At the ML-r2SCAN+rVV10 level, the (10-10) surface of Bi2Fe2Te5 (P-3m1) shows a direction-averaged surface stress (tensile positive) of 0.28 N/m. At the ML-r2SCAN+rVV10 level, monoclinic La4AsAt2Bi (P2/m) shows a Poisson's coefficient ν of 0.278. At the ML-DFT-r2SCAN level, tetragonal AcErTiO5 (I-4) (at 300 K) shows a phononic thermal diffusivity of 1.29 mm²/s. According to ML-DFT-r2SCAN, orthorhombic Ca2TaIn2Co2Au (Cmm2) has a bulk resistivity times mean free path along the axis where the product is largest of 61 ×10⁻¹⁶ Ω m². At the ML-r2SCAN+U level, triclinic C6H12Li2O12S2 (P-1) shows a vibrational free energy F_vib at T = 600 K of 112 meV per atom. At the ML-r2SCAN+rVV10 level, orthorhombic Ra2InSb2F(001) (P2_12_12_1) shows a predicted surface band gap of 0.76 eV. According to ML-DFT-r2SCAN, La8PtUTa6O32 (P1) has a min(E_non-FM) − E_FM of 0 meV per magnetic atom. At the ML-r2SCAN+rVV10 level, triclinic Sm14H18O10S2 (P-1) (remark: 4f levels left out) shows a predicted direct band gap deformation potential ∂E_g,dir/∂ln V of 0.21 eV. According to ML-r2SCAN+rVV10 shifted to the HSE06 gap, monoclinic C4TeBr4 (Pc) has an Abbe number of 10.3. According to ML-DFT-r2SCAN, CoRhGaGe (F-43m) has a density of states at the Fermi level of 0.261 per eV per atom. According to ML-r2SCAN+rVV10, a cubic YPd3(100)/tetragonal CuAl2(110) junction has a minimum atom–atom distance between film and substrate of 2.43 Å. At the ML-DFT-r2SCAN level, monoclinic Nb2V2Sn2C3 (C2/m) shows a volume of 14.0 Å³/atom. According to ML-DFT-r2SCAN, orthorhombic Ca2YCu3O6 (Fmm2) has a v_l of 6.01 km s⁻¹. According to ML-r2SCAN, of the electrons alone, at long wavelengths, rhombohedral Ca2BiPaO6 (R-3) has an index of refraction of 2.13. According to ML-r2SCAN+rVV10, monoclinic ordered Zn3As1.5P0.5 (P2_1/c) has an effective hole mass for density of states calculations of 0.71 m0. According to ML-r2SCAN+U and HSE06, triclinic Mn3Cr2Sb2NO13 (P1) has a maximum k_t² of 1.27 %.